Approximate values from a learned model for real and hypothetical materials (not simulated directly):

1. TiMoGaN [P6₃mc, hexagonal]: ML-r2SCAN meta-GGA interband ε_2 at 1 eV 38